Machine-learning estimates, not calculations

Q: What does ML-r²SCAN+rVV10 give for Rb2S(110) [Fm-3m] deposited on Ca3WO6(010) [P2_1/c]?
A: The work of separation is 1.16 J/m².

Task: estimate the ML-r²SCAN+rVV10 result for NiSi3P4(100) [I-42m] deposited on ScAlN2(010) [Pmc2_1] [wurtzite (10-10)].
Answer: work of separation 1.39 J/m²

Q: What does ML-r²SCAN+rVV10 give for baddeleyite-type ZrO2(111) with a Re(0001) overlayer (remark: this method failed a lab check: a work of adhesion's change between two substrates)?
A: The work of separation is 1.61 J/m².

Q: What does ML-r²SCAN+rVV10 give for P63/mmc Sr(10-11) on Fmmm Rb2P3(111) (remark: this method failed a lab check: work of separation)?
A: The work of separation is 0.77 J/m².

Task: estimate the ML-r²SCAN+rVV10 result for VB(111) [Cmcm] deposited on RbDyO2(10-11) [R-3m] (remark: this method failed a lab check: work of separation).
Answer: work of separation 0.68 J/m²

Q: What does ML-r²SCAN+rVV10 give for Ta2GaC(0001) [P6_3/mmc] deposited on CdS(10-10) [P6_3mc] (remark: this method failed a lab check: work of separation)?
A: The work of separation is 2.28 J/m².

Task: estimate the ML-r²SCAN+rVV10 result for Mo3Si(100) [Pm-3n] deposited on Si2CN4(100) [Aea2] (remark: this method failed a lab check: work of separation).
Answer: work of separation 2.07 J/m²

Q: What does ML-r²SCAN+rVV10 give for NbC(001) with a CuPd(110) overlayer (remark: this method has passed no lab check, and failed one on pairs that react)?
A: The work of separation is 2.68 J/m².

Task: estimate the ML-r²SCAN+rVV10 result for P6322 Ni3N(10-11) on P63/mmc SrAgP(10-12) (remark: this method failed a lab check: work of separation).
Answer: work of separation 2.91 J/m²

Task: estimate the ML-r²SCAN+rVV10 result for LaAlO3(10−14) with an Os(0001) overlayer (remark: this method failed a lab check: a work of adhesion's change between two substrates).
Answer: work of separation 1.54 J/m²

Task: estimate the ML-r²SCAN+rVV10 result for Fm-3m NaBr(100) on F-43m ZnTe(100).
Answer: work of separation 0.38 J/m²

Task: estimate the ML-r²SCAN+rVV10 result for YPt3(100) [Pm-3m] deposited on SrPd2(111) [Fd-3m].
Answer: work of separation 2.75 J/m²

Task: estimate the ML-r²SCAN+rVV10 result for Pt3Si(110) [C2/m] deposited on ThN(111) [Fm-3m].
Answer: work of separation 4.57 J/m²

Q: What does ML-r²SCAN+rVV10 give for TaRu(110) [P4/mmm] deposited on AlPO4(0001) [P3_121] (remark: this method failed a lab check: work of separation)?
A: The work of separation is 2.03 J/m².

Task: estimate the ML-r²SCAN+rVV10 result for Ti3SiC2(0001) [P6_3/mmc] deposited on LaPd3(111) [Pm-3m].
Answer: work of separation 3.86 J/m²

Task: estimate the ML-r²SCAN+rVV10 result for PtGe2(010) [Pnnm] deposited on AgGaTe2(110) [I-42d] (remark: this method failed a lab check: work of separation).
Answer: work of separation 1.06 J/m²

Q: What does ML-r²SCAN+rVV10 give for Fm-3m Au(111) on P43212 SiO2(001) (remark: this method failed a lab check: work of separation)?
A: The work of separation is 1.28 J/m².

Task: estimate the ML-r²SCAN+rVV10 result for Ta(100) [Im-3m] deposited on BaGeF6(01-12) [R-3m] (remark: this method failed a lab check: work of separation).
Answer: work of separation 1.29 J/m²

Q: What does ML-r²SCAN+rVV10 give for NbN(10-12) [P-6m2] deposited on W(111) [Im-3m]?
A: The work of separation is 4.76 J/m².

Task: estimate the ML-r²SCAN+rVV10 result for TaSb2(10-1) [C2/m] deposited on Mo2C(101) [Pbcn].
Answer: work of separation 2.28 J/m²

Task: estimate the ML-r²SCAN+rVV10 result for ZnO(11−20) with a Be(0001) overlayer (remark: this method failed a lab check: a work of adhesion's change between two substrates).
Answer: work of separation 1.82 J/m²

Q: What does ML-r²SCAN+rVV10 give for Ca2Ge(011) [Pnma] deposited on MgF2(100) [P4_2/mnm]?
A: The work of separation is 0.58 J/m².

Q: What does ML-r²SCAN+rVV10 give for F-43m InAs(100) on Fm-3m GeTe(110)?
A: The work of separation is 0.56 J/m².

Q: What does ML-r²SCAN+rVV10 give for Im-3m K(100) on Pm-3m LuMg(100)?
A: The work of separation is 0.62 J/m².

Q: What does ML-r²SCAN+rVV10 give for P4/mmm NbIr(100) on Pnma GeS(100) (remark: this method failed a lab check: work of separation)?
A: The work of separation is 3.17 J/m².

Q: What does ML-r²SCAN+rVV10 give for FeAl6(001) [Cmcm] deposited on Ba2TiO4(001) [P2_1/c] (remark: this method failed a lab check: work of separation)?
A: The work of separation is 1.47 J/m².

Q: What does ML-r²SCAN+rVV10 give for HfB2(10-11) [P6/mmm] deposited on Ga2O3(0001) [R-3c] (remark: this method failed a lab check: work of separation)?
A: The work of separation is 2.1 J/m².

Task: estimate the ML-r²SCAN+rVV10 result for P63mc PbI2(0001) on P63mc BeO(10-10).
Answer: work of separation 0.26 J/m²

Task: estimate the ML-r²SCAN+rVV10 result for Al(111) [Fm-3m] deposited on LuNbO4(110) [C2/c] (remark: this method failed a lab check: work of separation).
Answer: work of separation 0.97 J/m²

Q: What does ML-r²SCAN+rVV10 give for HfGe2(021) [Cmcm] deposited on BN(0001) [P6_3/mmc] (remark: this method failed a lab check: work of separation)?
A: The work of separation is 0.42 J/m².

Q: What does ML-r²SCAN+rVV10 give for CaSnO3(01-12) [R-3] deposited on KZnF3(110) [Pm-3m]?
A: The work of separation is 1.11 J/m².

Q: What does ML-r²SCAN+rVV10 give for Pm-3n Nb3Pt(111) on P42/nmc ZrO2(101) (remark: this method failed a lab check: work of separation)?
A: The work of separation is 2.41 J/m².